Machine-learning estimates, not calculations

* TiN (100) with an Ag2F (01-11) overlayer: surrogate r²SCAN+rVV10 work of separation per unit area 1.95 J m-2
* Fm-3m TiN(100) on I4/mcm Ta2B(001): surrogate r²SCAN+rVV10 work of separation per unit area 3.64 J m-2
* ScS (100) with a LaCd (100) overlayer: surrogate r²SCAN+rVV10 work of separation per unit area 1.12 J m-2
* Fd-3m TiW(111) [bcc (111)] on P-3m1 CaCd2As2(10-11): surrogate r²SCAN+rVV10 (remark: this method failed a lab check: work of separation) work of separation per unit area 2.53 J m-2
* InAs (111)A with a Ga4GeO8 (20-1) overlayer: surrogate r²SCAN+rVV10 work of separation per unit area 1.15 J m-2
* Pt(001) on ZnTiO3(0001) (ilmenite structure): surrogate r²SCAN+rVV10 (remark: this method failed a lab check: a work of adhesion's change between two substrates) interface separation energy 1.22 J m-2
* Li (100) with a HfN (100) overlayer: surrogate r²SCAN+rVV10 work of separation per unit area 1.47 J m-2
* ScAs (100) with a ZrTe3 (001) overlayer: surrogate r²SCAN+rVV10 work of separation per unit area 0.58 J m-2
* Tl (0001)/MnP-structured NiSi (011): surrogate r²SCAN+rVV10 (remark: this method has passed no lab check, and failed one on pairs that react) interface separation energy 1.43 J m-2
* Pm-3m TmAu(110) on R-3m MoB2(10-14): surrogate r²SCAN+rVV10 work of separation per unit area 2.83 J m-2
* WC (10-10) with a Ta2Si (101) overlayer: surrogate r²SCAN+rVV10 work of separation per unit area 4.57 J m-2
* CaAgAs (0001) with a GaGeTe (0001) overlayer: surrogate r²SCAN+rVV10 work of separation per unit area 0.43 J m-2